Estimates for ideal, clean interfaces

| formula | theory | remark | ideal work of separation [J/m^2] |
|---|---|---|---|
| P4/nmm TaMoN(001) on I-42m Ag2BaGeS4(001) | ML-predicted r²SCAN+rVV10 | this method failed a lab check: work of separation | 0.97 |